Surrogate-model predictions for real and hypothetical materials (not simulated directly):

According to ML-DD-r2SCANH with spin-orbit coupling, KLiAc2N4H4 (space group Cm) has a difference between the lowest direct and fundamental band gaps (E_dir − Eg) in DD-r2SCANH of 0.188 eV.
At the ML-DD-r2SCANH with spin-orbit coupling level, Fr₃VO₄ (space group C2/c) shows a difference between the lowest direct and fundamental band gaps (E_dir − Eg) in DD-r2SCANH of 0.045 eV.
At the ML-DD-r2SCANH with spin-orbit coupling level, PbBi₄Ge₅O₁₈ (space group Pm) shows a difference between the lowest direct and fundamental band gaps (E_dir − Eg) in DD-r2SCANH of 0.086 eV.
At the ML-DD-r2SCANH with spin-orbit coupling level, BaSe3 (space group P-421m) shows a difference between the lowest direct and fundamental band gaps (E_dir − Eg) in DD-r2SCANH of 0.044 eV.